Properties predicted by machine learning for real and hypothetical materials (not first-principles results).

When YZrTc$_{2}$Pt$_{5}$ (space group Cmmm, orthorhombic) is calculated with ML-r2SCAN, the predicted band gap is 0.0 eV.
When amorphous Si55Ca25Zr20 oxynitride with 44% N is calculated with ML-r2SCAN with HSE06's shift (remark: a learned potential made the glass; this method failed a lab check), the predicted Tauc gap is 3.9 eV.
When CaMg$_{4}$Pb$_{5}$(115) (space group P4/mmm, tetragonal) is calculated with ML-r2SCAN, the work function is 3.7 eV.
We ran ML-r2SCAN with HSE06 band edges on the Se$_{As}$ defect in Ga$_{2}$AsP (space group R3m, rhombohedral) (growth conditions most conducive to defect formation) (remark: further charges may be stable) and found that its formation energy with Fermi level in mid gap is 0.5 eV.